Estimated by a model fitted to DFT

Task: estimate the ML-predicted r2SCAN+rVV10 result for I4/mmm In(101) on Fm-3m PaAs(100).
Answer: work of separation 1.24 J/m^2

Task: estimate the ML-predicted r2SCAN+rVV10 result for Pm-3m SrHg(100) on Fd-3m Si(110) (remark: this method failed a lab check: work of separation).
Answer: work of separation 2.07 J/m^2